Estimates for ideal, clean interfaces

orthorhombic SrNbO₃(010)/cubic GeTe(100) by ML-estimated r²SCAN+rVV10 (remark: this method failed a lab check: work of separation) => W_sep 1.3 J m⁻²
rhombohedral Zr₃O(0001)/orthorhombic Mg₂PN₃(100) by ML-estimated r²SCAN+rVV10 (remark: this method failed a lab check: work of separation) => W_sep 1.9 J m⁻²
R-3m Bi(01-15) on P21/m ZrTe3(001) by ML-estimated r²SCAN+rVV10 => W_sep 0.3 J m⁻²
P-421c Pd4Se(110) on I4/m Ti5Te4(110) by ML-estimated r²SCAN+rVV10 => W_sep 2.2 J m⁻²